Rough figures, taken from calculations and perturbed at random

| compound | space group | system | theory | remark | result |
|---|---|---|---|---|---|
| 4H-SiC | P63mc | complex of P occupying one Si site and interstitial C at nearest-neighbour separation | approximate HSE06 | - | binding energy for all-neutral constituents 1.73 eV |
| diamond cubic Si | Fd-3m | C substituting for Si and C occupying one Si site on neighbouring sites | approximate HSE06 | - | binding energy (positive if they attract) (Fermi level at the valence band's top) -1.84 eV |
| wurtzite GaN | - | mobile interstitial Ni with charge 0 | approximate r2SCAN | - | migration enthalpy (within the (0 0 1) plane) 0.71 eV |
| crystalline InGaZnO4, with Ga and Zn ordered in rows | - | W on In's site next to interstitial H | approximate HSE06 | - | binding energy in the neutral charge state -0.35 eV |
| A-La2O3 | - | Al occupying one La site in the first coordination shell of Al at a site normally held by La | approximate HSE06 | - | transition level above valence band (+1/0) 0.76 eV |
| monoclinic ZrO2 | - | interstitial Ca atoms with charge +2 | approximate HSE06 | - | migration barrier (within the (-1 0 2) plane) 2.09 eV |
| germanium | - | interstitially diffusing Pt in charge state 0 | approximate HSE06 | - | long-range migration barrier (in all three dimensions) 0.5 eV |
| diamond | - | Sb on interstitial sites, q = +1, unpaired electrons: 2 | approximate HSE06 | The final single points moved r2SCAN's barrier by +0.16 eV, so it depends on the k-points, or on which electronic state a run finds; If the spin changes on the way, to 0 unpaired electrons, the barrier in r2SCAN could be as low as 5.20 eV; If the spin changes on the way, to 0 unpaired electrons, the barrier in HSE06 could be as low as 5.27 eV | hopping barrier for long-range diffusion (in all three dimensions) 6.32 eV |